Output of a DFT surrogate for possibly hypothetical materials.

film of crystalline W₃Mg on a-ZrO₂ by ML-r2SCAN meta-GGA (remark: a learned potential made the glass) => work per unit area to separate the interface without relaxation 3.2 J/m²
Sc on amorphous Al2O3 by ML-r2SCAN meta-GGA (remark: a learned potential made the glass) => work per unit area to separate the interface without relaxation 4.6 J/m²
film of crystalline WZrC₂ on a-Al₂O₃ by ML-r2SCAN meta-GGA (remark: a learned potential made the glass) => work per unit area to separate the interface without relaxation 1.4 J/m²
film of Ni₃Tc on a-Al₂O₃ by ML-r2SCAN meta-GGA (remark: a learned potential made the glass) => work per unit area to separate the interface without relaxation 1.5 J/m²
Ru3Mo on amorphous ZrO2 by ML-r2SCAN meta-GGA (remark: a learned potential made the glass) => work per unit area to separate the interface without relaxation 2.3 J/m²
film of Ru₃Ta on a-HfO₂, with 4.5 O/nm² at the interface by ML-r2SCAN meta-GGA (remark: a learned potential made the glass) => work per unit area to separate the interface without relaxation 2.9 J/m²
film of Pt₃Cu on a-HfO₂ by ML-r2SCAN meta-GGA (remark: a learned potential made the glass) => work per unit area to separate the interface without relaxation 1.7 J/m²
film of Al₃In on a-HfO₂ by ML-r2SCAN meta-GGA (remark: a learned potential made the glass) => work per unit area to separate the interface without relaxation 1.7 J/m²
film of crystalline TaW on a-ZrO₂ by ML-r2SCAN meta-GGA (remark: a learned potential made the glass) => work per unit area to separate the interface without relaxation 3.6 J/m²
film of crystalline Ti on a-HfSiO₄ by ML-r2SCAN meta-GGA (remark: a learned potential made the glass) => work per unit area to separate the interface without relaxation 3.6 J/m²
film of crystalline MoTa on a-HfO₂, with 7 O/nm² at the interface by ML-r2SCAN meta-GGA (remark: a learned potential made the glass) => work per unit area to separate the interface without relaxation 2.7 J/m²
PdAl on amorphous SiO2 by ML-r2SCAN meta-GGA (remark: a learned potential made the glass) => work per unit area to separate the interface without relaxation 0.5 J/m²